Estimates for ideal, clean interfaces

Crystal  Functional  Remark  Work of separation [J/m²]
R-3m KErS2(10-14) on Cmc21 Ag5SbS4(010)  estimated r2SCAN+rVV10  -  0.57
ZnWO4(010) covered by Ca(001)  estimated r2SCAN+rVV10  this method failed a lab check: a work of adhesion's change between two substrates  1.88